Estimates from a network trained on simulations for real and hypothetical materials.

At the ML-HSE06 + SOC level, In0.5625Al0.1875Ga0.25As/Cd0.5Mg0.5Se0.6875Te0.3125 on In0.375Al0.625As(001) (remark: this method failed a lab check) shows an Ev(In0.5625Al0.1875Ga0.25As) - Ev(Cd0.5Mg0.5Se0.6875Te0.3125) of 0.52 eV. According to ML-HSE06 + SOC, In0.1875Ga0.8125As0.9375P0.0625/Al0.3125Ga0.6875Sb on InP(001) (remark: this method failed a lab check) has an Ev(In0.1875Ga0.8125As0.9375P0.0625) - Ev(Al0.3125Ga0.6875Sb) of -0.60 eV.